Rough figures, taken from calculations and perturbed at random.

The E<sub>bind</sub> of the vacancy-impurity complex (attractive if > 0) obtained with approximate r²SCAN for Ag migration by the vacancy mechanism in Al (Fm-3m, fcc, on Al's site, paired with a vacancy of Al) is 0.13 eV.
Note that the approximate r²SCAN+rVV10 unrelaxed W<sub>sep</sub> for the Mo(111)/1L SnSe junction (remark: the sheet didn't stay whole) is about 4.0 J m-2.
Based on approximate HSE06, the E<sub>m</sub> (3D) for migration of the Cr interstitial in GaP (1+ charge state, unpaired electrons: 5) is estimated at about 1.0 eV.
If approximate r²SCAN with hybrid band edges is used for the a-Ca<sub>0.9</sub>Al<sub>0.1</sub>O<sub>1.05</sub>/GaAs interface (remark: a learned potential made the glass; this method failed its lab check), the resulting conduction-edge offset (Ca<sub>0.9</sub>Al<sub>0.1</sub>O<sub>1.05</sub> relative to GaAs) is 1.9 eV.
The approximate r²SCAN prediction for the ΔE<sub>seg</sub> (Si<sub>0.5</sub>Ge<sub>0.5</sub> bulk → interface) of Na as an interstitial at the interface of Si0.5Ge0.5 on Ge(001) (0.78×10¹⁴ per cm²) (remark: the alloy is an ordered stand-in) is about -0.06 eV.
For SrZr0.75Ti0.25O3/KTaO3 on BaTiO3(001), the approximate dielectric-dependent hybrid + SOC valence band offset ΔE<sub>v</sub> (positive if lower in KTaO<sub>3</sub>) is about -0.14 eV.
Result for a film of Ni(001) on zinc blende-structured BN(110), approximate r²SCAN+rVV10 with HSE06 band edges level, n-type barrier height: 2.98 eV.
When Ge migration by the vacancy mechanism in Co (P63/mmc, hcp, on Co's site, paired with a vacancy of Co) is treated with approximate r²SCAN, the highest transition-state energy among solute hops is 0.08 eV.
With approximate r²SCAN, the pairing energy (positive = bound) for Ca<sub>Al</sub> (q = 0) + V<sub>Al</sub> (q = +1) ⇌ (Ca<sub>Al</sub>–V<sub>Al</sub>) (q = +1) for the complex formed by Ca at the Al position and an Al-site vacancy in sapphire (Al<sub>2</sub>O<sub>3</sub>) (remark: Ca_Al–v_Al(+1) can rearrange into a lower defect; a lower state of Ca_Al–v_Al(+1) may be missing; Ca_Al–v_Al can rearrange into a lower defect; the host may rearrange around v_Al(+1); v_Al can rearrange into a lower defect) is about 1.5 eV.
Entry for a vacancy of Mg next to interstitial H in MgO (Fm-3m): approximate HSE06 pairing energy (positive = bound) for neutral pair from neutral constituents = about 7.25 eV.
We consider a Σ11(113) grain boundary in Co with P for its roomy atom, for which the approximate r²SCAN (VASP, cutoff ev: 450, mesh ang: 32) E<sub>seg</sub> per defect is 0.0 eV.
[approximate r²SCAN+rVV10 with HSE06 band edges] The valence band offset ΔE<sub>v</sub> (positive if lower in phosphorene) for phosphorene on HfS3 (remark: this method failed a lab check: barrier for holes) is about -1.40 eV.
Estimated ε(0/2-) − E<sub>v</sub> for the complex formed by C at the As position and O at the As position in AlAs (approximate HSE06): about 1.60 eV.
The approximate r²SCAN ΔE<sub>seg</sub> (In<sub>0.5</sub>Al<sub>0.5</sub>P bulk → interface) for In<sub>0.5</sub>Al<sub>0.5</sub>P on (001) In<sub>0.5</sub>Ga<sub>0.5</sub>P with N substitution for P at the interface (0.78×10¹⁴ atoms/cm²) is about 0.03 eV.
We consider the Al impurity on the Si site surrounded by 7 Ti and 3 Si (site 11) in the amorphous layer of an a-Ti<sub>0.50</sub>(Si,Ge)0.50/Si<sub>0.5</sub>Ge<sub>0.5</sub> contact (wide sample 3), for which the approximate HSE06 (Ansatz, unrelaxed) ΔΦ<sub>Bn</sub> is -0.1 eV.
